Wherever a method is named below, the value is a machine-learned estimate of what it would give, not a calculation or measurement. Some random noise has been added.

ML-predicted HSE06 predicts the binding energy for neutral pair from neutral constituents (positive if bound) for the arsenic-copper pair (As_{Te}–Cu_{i}) in CdTe to be 1.8 eV.
The binding energy of the complex for neutral defects (positive = bound) that ML-predicted HSE06 assigns to the Bᵢ–S_C center in zinc blende silicon carbide is -0.1 eV.
Note that the ML-predicted HSE06 binding energy for neutral pair from neutral constituents (> 0 is attractive) for a vacancy of N next to interstitial Sc in wurtzite GaN (P63mc) is 1.7 eV.
The value we adopt for the ML-predicted HSE06 binding energy (positive if they attract) (between neutral defects) of the barium–vacancy complex (Ba(Si)–V(Zr)) in zircon-type ZrSiO4 is 4.8 eV.
Property: E<sub>bind</sub> (positive means attraction) for neutral defects; system: a complex of the Cu interstitial and Nb at the W position (Cu<sub>i</sub>–Nb<sub>W</sub>) in 2H-WS<sub>2</sub> (P6<sub>3</sub>/mmc); ML-predicted HSE06 value: 1.71 eV.
Modelling $\mathrm{H_{i}}$–$\mathrm{S_{i}}$ in θ-Al$_{2}$O$_{3}$ (No. 12) with ML-predicted HSE06, one finds that the E$_{b}$ (neutral defects, isolated defects minus complex) is about 3.24 eV.
